# A fitted model's guesses for materials that may not exist

1. Si(110)/WC interface, with In segregated at the interface: ML-r2SCAN with HSE06 band edges (remark: this method failed a lab check) n-type Schottky barrier height 0.43 eV
2. ZnO(0001)/VNi₂ interface: ML-r2SCAN with HSE06 band edges (remark: this method failed a lab check) n-type Schottky barrier height -0.75 eV
3. SiGe(001)/Ti₃Au interface: ML-r2SCAN with HSE06 band edges (remark: this method failed a lab check) n-type Schottky barrier height 0.48 eV
4. β-Ga₂O₃(2̄01)/LaB₆ interface: ML-r2SCAN with HSE06 band edges (remark: this method failed a lab check) n-type Schottky barrier height -0.20 eV
5. AlGaN₂(0001̄)/V₂Ga₅ interface: ML-r2SCAN with HSE06 band edges (remark: this method failed a lab check) n-type Schottky barrier height 1.32 eV
6. VSb2 on BAs(110): ML-r2SCAN with HSE06 band edges (remark: this method failed a lab check) n-type Schottky barrier height 1.43 eV
7. SiGe(110)/TiSi interface: ML-r2SCAN with HSE06 band edges (remark: this method failed a lab check) n-type Schottky barrier height 0.61 eV
8. Sc3RuC4 on GaSb(110): ML-r2SCAN with HSE06 band edges (remark: this method failed a lab check) n-type Schottky barrier height 0.26 eV
9. ZnO(101̄0)/ScSn₂ interface: ML-r2SCAN with HSE06 band edges (remark: this method failed a lab check) n-type Schottky barrier height -0.34 eV
10. InGaP₂(001)/TiRu interface: ML-r2SCAN with HSE06 band edges (remark: this method failed a lab check) n-type Schottky barrier height 0.72 eV
11. Ir on H-terminated diamond(001): ML-r2SCAN with HSE06 band edges (remark: this method failed a lab check) n-type Schottky barrier height 4.91 eV
12. diamond(001)/ZrNi interface: ML-r2SCAN with HSE06 band edges (remark: this method failed a lab check) n-type Schottky barrier height 4.14 eV
13. Si(110)/CaAl₂ interface: ML-r2SCAN with HSE06 band edges (remark: this method failed a lab check) n-type Schottky barrier height 0.48 eV
14. AlGaAs₂(110)/Sc₃In interface: ML-r2SCAN with HSE06 band edges (remark: this method failed a lab check) n-type Schottky barrier height 0.62 eV
15. diamond(110)/ZrSi interface: ML-r2SCAN with HSE06 band edges (remark: this method failed a lab check) n-type Schottky barrier height 4.28 eV
16. AlGaN₂(0001̄)/Zr₅Ge₃ interface: ML-r2SCAN with HSE06 band edges (remark: this method failed a lab check) n-type Schottky barrier height 1.91 eV